Estimated by a model fitted to DFT

* alpha-aluminum(III) oxide in #167, Cd incorporated on the Al sublattice complexed with Sn incorporated on the Al sublattice: estimated HSE06 complex binding energy for Cd$_\text{Al}^{-1}$ + Sn$_\text{Al}^{-1}$ ⇌ (Cd$_\text{Al}$–Sn$_\text{Al}$)$^{-2}$ (isolated defects minus complex) -0.22 eV